{"compound": "(001)-oriented tetragonal U4TaC4 surface", "space_group": "I4/m", "method": "ML-r2SCAN", "r²SCAN adsorption energy of OH [eV]": -1.93}
{"compound": "(111)-oriented cubic Zn3Ir surface", "space_group": "Pm-3m", "method": "ML-RPBE", "O adsorption energy (RPBE) [eV]": 0.76}